| Crystal | Functional | Remark | Work of separation W_sep [J m-2] |
|---|---|---|---|
| P63/mmc NiAs(10-10) on Fm-3m CaO(100) | ML-r2SCAN+rVV10 | this method failed a lab check | 0.48 |
| P63/m Si3N4(10-10) on Cmcm NiB(010) | ML-r2SCAN+rVV10 | this method failed a lab check | 2.21 |
| Ba4Sb2O(101)/monoclinic gallium oxide (100) interface | ML-r2SCAN+rVV10 | this method failed a lab check | 0.79 |
| Fm-3m ZrC(100) on Fm-3m CaS(100) | ML-r2SCAN+rVV10 | this method failed a lab check | 0.65 |
| lithium zinc phosphide (110)/tin dioxide (110) interface | ML-r2SCAN+rVV10 | this method failed a lab check | 1.21 |
| InGaP2(001) [zincblende (100)]/Ba3TiS5(001) interface | ML-r2SCAN+rVV10 | this method failed a lab check | 0.91 |
| tin dioxide (100)/dysprosium(0001) interface | ML-r2SCAN+rVV10 | this method failed a lab check | 5.28 |
| thallium bismuth sulfide (0001)/praseodymium oxytelluride (103) interface | ML-r2SCAN+rVV10 | this method failed a lab check | 0.40 |
| titanium monoboride (001)/lanthanum phosphide (100) interface | ML-r2SCAN+rVV10 | this method failed a lab check | 2.26 |
| Cs2Se3(010)/niobium diarsenide (20-1) interface | ML-r2SCAN+rVV10 | this method failed a lab check | 0.52 |
| Pm-3m BaZrO3(110) on Fm-3m Li2O(111) | ML-r2SCAN+rVV10 | this method failed a lab check | 0.65 |
| niobium phosphide (103)/copper(110) interface, coincidence cell 4 | ML-r2SCAN+rVV10 | this method failed a lab check | 2.63 |
| gallium fluoride (0001)/Ca4P2O(001) interface | ML-r2SCAN+rVV10 | this method failed a lab check | 1.75 |
| PtCoO2(11-20)/PaAs(100) interface | ML-r2SCAN+rVV10 | this method failed a lab check | 3.11 |
| hafnium nitride (100)/t-ZrO2(100) interface | ML-r2SCAN+rVV10 | this method failed a lab check | 1.98 |
| tantalum tetratelluride (100)/calcium oxide (100) interface | ML-r2SCAN+rVV10 | this method failed a lab check | 0.34 |